Estimates, from a fitted model

# ML-estimated lattice thermal conductivity [W/(m K)]; ML-estimated Debye temperature θ_D [kelvin]
CdTl0.5Cu1.5GeTe4: 1.1, 180
Eu4GeAs4: 1.5, 220
Ca2SmZn4Ag3Sb6: 1.0, 220
Sr0.94Fe4P11.5968Sn0.4832: 8, 630
Ca3GaSb3 (P21/c): 1.2, 250
Na2P3Rh2 (P21/c): 3.5, 310
AlSbTe3: 0.79, 160
Tl4Ge2Pb3Se9: 0.32, 130
Ba3InSb3 (P21/c): 0.71, 170
Ag2Se3 (I41md): 0.47, 160
SnP3SbS7 (P-3m1): 1.0, 210
MnVFe2: 20, 440
HoAuGa: 4.0, 260
CsLaSb: 1.4, 140
Ni0.03Sb2Au0.97 (Pa-3): 1.9, 190
Nb0.8CoSb0.6Se0.4: 4.2, 310
K8Tl10Hg: 0.34, 120
BeInCuSe3: 4.3, 260
Ba3Pt4Cd4: 1.6, 180
Ti0.7614Ga0.0486CoSb: 5.4, 400
CrNi0.2Co0.8P: 7.4, 510
CeTeIr: 4.2, 190
Tm2ZnSe4 (Pnma): 2.5, 220
WCoSn: 4.4, 330